Estimates, from a fitted model

Each compound, then its ML-estimated bandgap [eV]
Rb$_2$Ca$_3$C$_3$O$_9$F$_2$ is 6.71
potassium hexabromotitanate(IV) (K$_2$TiBr$_6$) is 1.76
RbLaTiO$_4$ is 4.15
Ga$_2$Se$_{0.94}$Te$_{2.06}$ is 1.26
HoI$_{0.8}$Cl$_{0.2}$O is 4.64
Mn2W3O8 is 1.67
Cs$_{0.95}$K$_{0.05}$Ta$_3$Se$_2$O$_{12}$ is 3.93
KTa$_3$NiO$_9$ is 3.33
NiO$_{0.59}$F$_{0.41}$ is 3.68
AuGaGeSe$_4$ is 1.66
ErTiAuSeO$_7$ is 2.59
Nd$_2$MnNiO$_6$ is 1.47
Sr$_2$BaMoS$_6$ is 1.70
Ga$_{0.98}$Sb$_{1.02}$Te$_{0.03}$ is 0.70
Hg$_{0.4}$Cd$_{0.6}$SO$_4$ is 4.42
RbEr$_2$Sb$_{0.1}$As$_{0.9}$S$_7$ is 2.39
Cr$_{1.95}$S$_{0.05}$O$_3$ is 3.08
Ba$_2$SnTe$_2$S$_2$ is 1.45
Cu8GeTe6 is 0.62
Ce$_{0.62}$Gd$_{0.38}$O$_2$ is 3.17
Li$_2$CdGeSe$_4$ is 2.20
Sm$_3$Cr$_{0.08}$B$_{0.92}$S$_3$O$_3$ is 2.25
Ba$_2$BrN is 1.92
CsLi$_{0.6}$Rb$_{0.4}$MoO$_4$ is 4.37
Fe$_{0.5}$Hg$_{0.5}$Se is 0.64
BaIn$_{1.8}$Al$_{0.2}$GeS$_6$ is 2.99
ZnW0.87Mo0.13O4 is 3.46
Zn0.5Sr1.5As is 1.09
CeNbFeSeO$_5$ is 1.69
Ba3SrCrO6 is 1.90
KNaCr2O7 is 2.29
K$_2$CaV$_{3.95}$Hg$_{0.05}$Te$_{12}$ is 0.30